Surrogate-model predictions:

Calculations on the β-Al₁.₅In₀.₂₅Ga₀.₂₅O₃/β-(AlₓGa₁₋ₓ)₂O₃ (x = 0.625) heterojunction (substrate: β-Al₀.₂₅In₀.₅Ga₁.₂₅O₃(010)) with an ML model of a dielectric-dependent hybrid + spin-orbit coupling (remark: this method failed a lab check) yield a hole barrier from the first layer into the second of -0.13 eV. With ML-r2SCAN+rVV10, we obtain for K(110) on Mo2C(110) (ζ-Fe2N structure) (remark: this method failed a lab check) a work of separation of 1.18 J/m². Calculations on an Ag2 Al1 In1(2 1 0) slab (No. 225) with ML-BEEF-vdW, on RPBE's structures yield an adsorption energy of CO by BEEF-vdW of -0.33 eV. With ML-r2SCAN+rVV10, we obtain for Be1 Hg3 S4 (No. 13) (at 300 kelvin) an isotopically pure lattice thermal conductivity of 0.56 W/(m K).